Properties predicted by machine learning for real and hypothetical materials (not simulated directly)

non-crystalline (SiO₂)₀.₈(HfO₂)₀.₁₄(BaO)₀.₀₆; ML-r²SCAN+rVV10 (remark: a learned potential made the glass); mass density: 3.28 g/cm³
In(101) on PbF2(110) (fluorite structure); ML-r²SCAN+rVV10 with HSE06 band edges; Schottky barrier Φn: 1.96 eV